These calculated values have been blurred a little, so none is exact

Task: estimate the approximate HSE06 result for one Sc atom in place of a host Hf atom as a nearest neighbour of a single Ca atom replacing Hf in monoclinic HfO2 in P21/c (remark: the host may rearrange around Ca_Hf–Sc_Hf(-1)).
Answer: -1/-3 charge-state transition energy above the VBM 1.74 eV

Q: What does approximate HSE06 give for a complex of C in place of one O atom and a Zr_Ga substitution in monoclinic Ga2O3 (remark: C_O–Zr_Ga(+4) has rearranged away from the named sites; C_O–Zr_Ga(+4) may not be converged)?
A: The binding energy (positive if they attract) (C_O(+3) + Zr_Ga(+1) → C_O–Zr_Ga(+4)) is -0.3 eV.

Task: estimate the approximate HSE06 result for a complex of arsenic in place of one silicon atom and an As_Si substitution in 4H-SiC in P63mc (remark: a level of As_Si–As_Si(0) may be missing).
Answer: charge-neutral pair binding energy -0.17 eV

Task: estimate the approximate HSE06 result for Ge on the Zr site paired with a missing O atom in m-ZrO2.
Answer: transition level below conduction band (+2/0) 2.05 eV